A fitted model's guesses (not calculations):

Q: What does ML-r²SCAN+rVV10 give for monoclinic Ti4ZnSe8 in No. 12?
A: The cohesion energy calculated with SO coupling is 4.40 eV per atom.